Learned estimates of DFT results for possibly hypothetical materials (not calculations):

ML-r2SCAN and r2SCAN+rVV10 run on Sr3Sb2Te2S4 [R-3m] finished: highest LO frequency of the IR-active modes = 299 cm⁻¹
ML-r2SCAN+U and HSE06 run on MgNiP4O12 [C2/c] finished: highest LO frequency of the IR-active modes = 1371 cm⁻¹
ML-r2SCAN+U+rVV10 and HSE06 run on titanium rhenium oxide (TiRe2O9) [Cmc2_1] finished: highest LO frequency of the IR-active modes = 1095 cm⁻¹
ML-r2SCAN meta-GGA run on strontium aluminum tungsten nitride (Sr3AlWN5) [P6_3/mmc] finished: highest LO frequency of the IR-active modes = 970 cm⁻¹